Rough figures, taken from calculations and perturbed at random

monoclinic HfO2, complex of Si in place of one Hf atom and a N atom at an interstitial site by approximate HSE06 (remark: N_i can rearrange into a lower defect) -> binding energy of the pair in charge state +2 1.91 eV
α-Al2O3, C on O's site next to interstitial Cu by approximate HSE06 (remark: a level of C_O–Cu_i may be missing) -> ε(+1/0) referenced to the valence band edge 4.03 eV
wurtzite GaN, Al at a site normally held by Ga next to an interstitial Ga atom by approximate HSE06 (remark: Al_Ga–Ga_i(+3) has rearranged away from the named sites; the host may rearrange around Al_Ga–Ga_i(+1)) -> ε(+3/+1) above the valence band maximum 2.02 eV
β-Ga2O3, magnesium atom occupying a gallium site beside chlorine replacing an oxygen atom by approximate HSE06 -> +1/0 level below the conduction band minimum 3.98 eV
4H-SiC, P on Si's site next to a vacancy of Si by approximate HSE06 (remark: P_Si–v_Si can rearrange into a lower defect) -> position of the -2/-3 level above the VBM 2.98 eV
wurtzite AlN, Zn on Al's site next to a vacancy of N by approximate HSE06 -> position of the 0/-1 level above the VBM 4.85 eV